Al$_2$Zn$_3$As$_4$ (space group C2/c, no. 15), As on the Al site (As$_\text{Al}$) by ML-HSE06 hybrid DFT (remark: further charges may be stable) → ε(+1/0) − E$_v$ 0.57 eV
P$_3$N$_5$ (triphosphorus pentanitride) (space group C2/c, no. 15), N self-interstitial (N$_\text{i}$) by ML-HSE06 hybrid DFT (remark: further charges may be stable) → ε(+1/0) − E$_v$ 1.79 eV
GeSe$_2$O$_6$ (space group P2$_1$/c, no. 14), vacancy on the O sublattice (V$_\text{O}$) by ML-r2SCAN with HSE06 band edges (remark: further charges may be stable) → ε(+1/0) − E$_v$ 2.41 eV
CaO (space group Pbcm), Tb on Ca's site by ML-HSE06 hybrid DFT (remark: further charges may be stable; 4f levels left out) → ε(+1/0) − E$_v$ 5.27 eV
C4H4O2N2 (space group P-1), Mg on H's site by ML-DD-RSH-CAM (remark: further charges may be stable) → ε(+1/0) − E$_v$ 3.18 eV
VK$_3$O$_3$S (space group P2$_1$/m, no. 11), vacancy on the S sublattice (v$_\text{S}$) by ML-r2SCAN with HSE06 band edges (remark: further charges may be stable) → ε(+1/0) − E$_v$ 2.63 eV
γ-tantalum oxynitride, substitutional Nd on the Ta site (Nd$_\text{Ta}$) by ML-r2SCAN with HSE06 band edges (remark: further charges may be stable; 4f levels left out) → ε(+1/0) − E$_v$ 1.04 eV
Ta$_2$Bi$_2$PbO$_9$ (space group P$\bar{1}$, no. 2), substitutional W on the Ta site (W$_\text{Ta}$) by ML-r2SCAN with HSE06 band edges (remark: further charges may be stable) → ε(+1/0) − E$_v$ 2.88 eV
CuLaO$_2$ (space group R$\bar{3}$m, no. 166), substitutional Ti on the O site (Ti$_\text{O}$) by ML-HSE06 hybrid DFT (remark: further charges may be stable) → ε(+1/0) − E$_v$ 1.99 eV
Rh$_2$ZnSe$_4$ (space group Fd$\bar{3}$m, no. 227), substitutional Br on the Se site (Br$_\text{Se}$) by ML-r2SCAN with HSE06 band edges (remark: further charges may be stable) → ε(+1/0) − E$_v$ 1.21 eV
CaGeAsP (space group I2$_1$2$_1$2$_1$, no. 24), substitutional Ba on the Ca site (Ba$_\text{Ca}$) by ML-HSE06 hybrid DFT (remark: further charges may be stable) → ε(+1/0) − E$_v$ 0.01 eV
beta-strontium imide, substitutional La on the Sr site (La$_\text{Sr}$) by ML-HSE06 hybrid DFT (remark: further charges may be stable) → ε(+1/0) − E$_v$ 3.20 eV